Calculated results with some random noise added

approximate HSE06 run on monoclinic HfO2, Lu occupying one Hf site adjacent to one Ti atom in place of a host Hf atom finished: distance of the -2/-3 level below the conduction band = 0.13 eV